Surrogate-model predictions

Calculations on the FePd (001)/Ni$_2$In$_3$ (01$\bar{1}$1) interface with ML-predicted r2SCAN+rVV10 yield a work of separation of 3 J/m².
With ML-predicted r2SCAN+rVV10, we obtain for the Ru$_7$B$_3$ (10$\bar{1}$0)/Gd$_3$BiO$_3$ (001) interface (remark: this method failed a lab check: work of separation) a work of separation of 2.2 J/m².
Calculations on the AuI (001)/BaSe (100) interface with ML-predicted r2SCAN+rVV10 yield a work of separation of 0.3 J/m².
With ML-predicted r2SCAN+rVV10, we obtain for the SrCl$_2$ (110)/trigonal GeO$_2$ (10$\bar{1}$1) interface a work of separation of 1 J/m².
With ML-predicted r2SCAN+rVV10, we obtain for Pm-3m ScPt(110) on P21/c Ca3WO6(10-1) (remark: this method failed a lab check: work of separation) a work of separation of 2.1 J/m².
Calculations on the HfC (100)/Ti$_5$Se$_4$ (110) interface with ML-predicted r2SCAN+rVV10 yield a work of separation of 1.6 J/m².
With ML-predicted r2SCAN+rVV10, we obtain for the VB (001)/InP (110) interface (remark: this method failed a lab check: work of separation) a work of separation of 2.4 J/m².
With ML-predicted r2SCAN+rVV10, we obtain for Fd-3m Bi2Ir2O7(111) on P6/mmm ThNi2(0001) a work of separation of 4.7 J/m².
Calculations on P4/mmm BaNb4O6(001) on Cmcm Zr3AlN(001) with ML-predicted r2SCAN+rVV10 yield a work of separation of 2.1 J/m².
With ML-predicted r2SCAN+rVV10, we obtain for the HfB$_2$ (10$\bar{1}$1)/TaS$_2$ (0001) interface a work of separation of 1.8 J/m².
Calculations on Pm-3m Ti3InN(100) on Pm-3m BaSnO3(100) with ML-predicted r2SCAN+rVV10 (remark: this method failed a lab check: work of separation) yield a work of separation of 4 J/m².
With ML-predicted r2SCAN+rVV10, we obtain for P63/mmc Co(0001) on C2/m Gd3BiO3(001) (remark: this method failed a lab check: work of separation) a work of separation of 1.6 J/m².